Estimates, from a fitted model

For each compound: ML-estimated fundamental band gap [eV]; ML-estimated room-temperature thermal conductivity [W/m·K]; ML-estimated linear thermal expansion coefficient [10⁻⁶ K⁻¹]; ML-estimated rigidity modulus [GPa]
WSe₀.₂₉S₁.₇₁: 2.0, 52, 7.3, 42.6
RbYZnSe₃: 2.5, 1.22, 20, 17.2
KCuI₃: 1.6, 0.460, 33, 5.8
CsHgSbS₃: 2.3, 0.452, 23, 10.0
CdBiS2I: 1.7, 0.58, 17, 17.5
TiO₁.₇S₀.₃: 1.8, 3.34, 10, 67
Ag₂S₄SiHg: 2.2, 0.401, 6.5, 17.3
Mg₀.₂₅Be₀.₇₅O: 9.2, 37.1, 7.6, 131
Cs₂SnBr₃F₃: 3.5, 0.65, 37, 6.4
Al₆In₂Sb₂TeSe₈: 2.0, 1.17, 8, 18.1
TeH2.85F0.15CCl3: 3.0, 1.19, 30, 4.47
Lu₂Si₀.₁Ge₁.₉S₇: 2.7, 1.69, 7.9, 24.9
Tb₀.₀₈Gd₀.₉₂N: 1.3, 5.0, 9, 101
Sn0.67Ge0.33Se (Pnma): 0.9, 1.02, 15, 18.4
Ba₂Te₃P₄O₁₈ (C2/c): 4.6, 1.79, 14, 28.8
Sr0.9Pb0.1Ru2O6: 0.29, 5.6, 9, 38.1
CsAsS₂: 2.6, 0.98, 31, 6.6
Sc2Se0.9S2.1 (Fddd): 2.0, 3.56, 10, 37.5
Nd₁.₈Sb₀.₂S₃: 2.3, 1.03, 13, 35.4
LiCu₃TiSe₀.₆S₃.₄: 2.1, 2.23, 11, 23.8
Ba₈Mo₄CO₂₂: 3.5, 1.49, 14, 28.5
ordered TeZn₀.₅Mg₀.₅: 2.7, 4.35, 6.3, 16.6
Ba₂CdW₀.₉₆Te₀.₀₄O₆: 3.5, 2.50, 10, 57
Al₀.₆₄In₀.₁₃Ga₀.₂₁₈₅B₀.₀₁₁₅N: 4.2, 10.6, 4.6, 109
K₂Te₂CrSe₁₀: 1.1, 0.67, 23, 11.2
RuSe₀.₀₅S₁.₈₇: 1.4, 16.0, 7.4, 128
RbYCd0.95Zn0.05Se3: 2.5, 1.01, 19, 15.9
Na6Mn2Zn3Ge4S16: 2.9, 1.42, 13, 15.5
Cu₀.₆₈Ga₀.₆₄Ge₀.₃₃₂₅S₂Sn₀.₀₁₇₅: 2.2, 1.98, 9, 30.0
BAl₂P₃O₁₂: 8.3, 3.79, 12, 39.5
SrCe2Te4: 1.4, 0.92, 13, 21.0
Cu₇GePtSe₅: 0.9, 0.85, 13, 26.0